Estimated by a model fitted to DFT

{"formula": "monoclinic HfO2", "case": "F interstitial beside K at a Hf site", "xc": "surrogate HSE06", "stabilization energy of the pair in K_Hf(-1) + F_i(-1) → K_Hf–F_i(-2) [eV]": 1.7}